In place of calculations or measurements, all entries below give a machine-learned model's estimate of what the named method would yield. Some random noise has been added.

The estimated DFT (r2SCAN) segregation energy (dopant energy at the best interface site minus that inside the semiconductor) for beryllium on a host lattice site at the interface between Hf₃Si₂ (U3Si2 type) and silicon(001) (remark: an idealized interface) is -2.8 eV.
Our estimated DFT (r2SCAN) estimate of the relaxed adhesion energy (work per area to split the interface, minimized over which surface keeps the impurity) for the indium(101)-on-tetragonal zirconia-structured zirconia(001) interface carrying carbon at an areal density of 9.7 nm^-2 (remark: not checked against measurements) is 0.2 J m⁻².
What does estimated DFT (r2SCAN) give for the relaxed work of separation (cost per unit area of detaching the film, with the impurity on the more favourable face) of a film of antimony(0001) on nickel monosilicide (111) with an amount of boron equivalent to 1.43 ML at the interface (remark: not checked against measurements)? 0.5 J m⁻².
The E_bind (neutral pair from neutral constituents, positive means attraction) for the Au_{i}–Cl_{O} pair in theta-aluminum oxide, according to estimated hybrid DFT (HSE06), is 1.72 eV.
For the segregation energy per atom (most stable interface position minus a position inside the semiconductor) for chlorine at an interstitial site at the buried interface of pentaniobium trisilicide-covered germanium(111) (remark: an idealized interface), the estimated DFT (r2SCAN) value is -2.6 eV.
If estimated hybrid DFT (HSE06) is used for a complex of niobium at an interstitial site and a substitutional sulfur dopant in diamond cubic silicon, the resulting E_b (energy released on pairing) for neutral defects is 1.3 eV.
For reference, the estimated DFT (r2SCAN) bulk-to-interface transfer energy (dopant energy at the best interface site minus that in the semiconductor) for the Zn_Si substitutional defect at the buried interface of chromium-covered silicon(001) (remark: an idealized interface) is -1.7 eV.
The work of separation that estimated r2SCAN+rVV10 assigns to silver(001)/hafnium monosilicide (111) with 4.1 atoms/nm² of boron between film and substrate (remark: this method has passed no lab check, and failed one on pairs that react) is 2.5 J m⁻².
The predicted binding energy (positive if they attract) (between neutral defects) for the (C$_{Si}$ + Ru$_{i}$) complex in silicon, using estimated hybrid DFT (HSE06), is 0.54 eV.
With exchange and correlation described by estimated hybrid DFT (HSE06), the binding energy (positive if they attract) (between neutral defects) for Mo on Sr's site next to interstitial Zr in tetragonal SrTiO3 (I4/mcm) is about 4.3 eV.
At the estimated hybrid DFT (HSE06) level, the E_bind for neutral defects (positive if bound) for Se on Si's site next to interstitial O in diamond cubic Si (Fd-3m) is 0.65 eV.
